# Learned estimates of DFT results for known or invented materials (not first-principles results)

When YMgAuO3 (P3, trigonal) is calculated with ML-DFT-r2SCAN, the bandgap calculated with spin–orbit coupling (SOC) is 2.34 eV.